# ML estimates

We ran ML-DFT-r2SCAN on orthorhombic BaPtP (#26) and found that its enthalpy of formation is -1.21 eV atom⁻¹.

When germanium-silicon-tellurium glass (20 at.% Ge, 20 at.% Si and 60 at.% Te) is calculated with ML-r2SCAN+D3 (remark: a learned potential made the glass), the E_form is 0.05 eV atom⁻¹.

When WFe4Ru5 (P4/mmm) is calculated with ML-DFT-r2SCAN, the G is 116 GPa.

We ran ML-r2SCAN+rVV10 on monoclinic WMn2P12 (#15) and found that its incompressibility is 160 GPa.